| Crystal | Symmetry | Functional | Estimated band gap E_g [eV] |
|---|---|---|---|
| La3YHf4O12 | Pm | ML-HSE06 | 0.98 |
| TlZn2(PO4)2 | No. 14 | ML-HSE06 | 3.31 |